These calculated values have been blurred a little, so none is exact

When a W atom occupying a Hf site in HfZrO4 (space group Pc) (an ordered alloy) is calculated with approximate HSE06, the transition level below conduction band (+2/+1) is 2.28 eV.